Machine-learning estimates, not calculations

film of cubic Li₂S(110) on orthorhombic Nd₂S₃(101) | ML-predicted r2SCAN+rVV10 | work of separation 0.7 J m-2
film of tetragonal InBi(001) on orthorhombic CoB(001) | ML-predicted r2SCAN+rVV10 | work of separation 2.2 J m-2
film of CuAu-type NbIr(101) on rhombohedral Sb₂Te₂Se(0001) | ML-predicted r2SCAN+rVV10 (remark: this method failed a lab check: work of separation) | work of separation 1.3 J m-2
Pm-3m ScPd3(100) on R-3 Pd20Te7(01-12) | ML-predicted r2SCAN+rVV10 | work of separation 3.2 J m-2